Surrogate-model predictions

4H-silicon carbide, Sn_Si-F_C by ML-estimated hybrid DFT (HSE06) → binding energy (positive if they attract) (between neutral defects) 1.22 eV
monoclinic hafnium oxide, Re_Hf-In_Hf by ML-predicted hybrid DFT (HSE06) → binding energy (positive if they attract) (In_Hf(-1) + Re_Hf(+1) → In_Hf–Re_Hf(0)) 0.3 eV